* barium diselenide (BaSe2) (C2/c), Te_Se center: ML-r2SCAN+rVV10 with HSE06 band edges (remark: further charges may be stable) transition level above valence band (0/-1) 1.6 eV
* Mo3Ga(110)/NiSi3P4(100) contact: ML-r2SCAN+rVV10 with HSE06 band edges (remark: this method failed a lab check) electron barrier 0.5 eV
* IrIn6Sn2 (Amm2), neutral V_In center, under indium-rich conditions: ML-r²SCAN formation energy 0.5 eV
* SrO2(001) with an AgYTe2(001) overlayer: ML-r2SCAN+rVV10 (remark: this method failed a lab check) work of separation 0.5 J/m²
* interface between Zr3In and ZnO(0001): ML-r2SCAN with HSE06 band edges (remark: this method failed a lab check) electron barrier -0.3 eV
* interface between La5Si3 and ZnTe(110): ML-r²SCAN interface energy -1.4 J/m²
* AgCdInSe3 (Cm), interstitial H: an ML model of the study of a defect (r2SCAN+rVV10, against HSE06's band edges) (remark: further charges may be stable) defect's formation energy in mid-gap, under the growth that favours it 1.2 eV
* amorphous Si7Ge12Ga8Te73: an ML model of a learned potential density 5.1 g/cm³
* glassy SiO2-ZrO2 (42 mol% ZrO2, balance SiO2): ML-r2SCAN+rVV10 (remark: a learned potential made the glass) Young's modulus 80 GPa
* InSiS3 (P-31m): ML-r2SCAN+rVV10 hole mass 1.2 m_e
* In4IBr3Cl8 (I4/mmm): ML-r2SCAN+rVV10 shear modulus 9 GPa
* interface between Zr3Au and AlGaAs2(110): ML-r²SCAN interface energy -0.2 J/m²